# Estimates from a network trained on simulations for materials that may not exist

Lu<sub>2</sub>Hf<sub>2</sub>Mn<sub>3</sub>B<sub>2</sub>N<sub>8</sub> (P3m1) by ML-DFT (r2SCAN) (remark: without LO-TO splitting) => highest Γ-point phonon frequency 1109 1/cm
ordered Si<sub>0.5</sub>Ge<sub>0.5</sub>Te (R3m) by ML-r²SCAN+rVV10 (remark: without LO-TO splitting) => highest Γ-point phonon frequency 305 1/cm